formula; symmetry; case; method; remark; result
Mo3Ca/a-SiO2 stack; -; -; ML-DFT-r2SCAN; a learned potential made the glass; unrelaxed interfacial separation energy per unit area 2.26 J/m^2
Gd4 Po2 S1 Te3; P-3m1, trigonal; -; ML-DFT-HSE06; -; estimated band gap 1.26 eV
tin(II) sulfide; P4/nmm, tetragonal; S vacancy hopping, path: the easiest; ML-r²SCAN+rVV10 on a learned potential's paths; -; Em 0.75 eV
monoclinic MoO2(010)/tetragonal MgAs4(101) stack; -; -; ML-r²SCAN+rVV10 with HSE06 band edges; this method failed a lab check; ΦBn 0.86 eV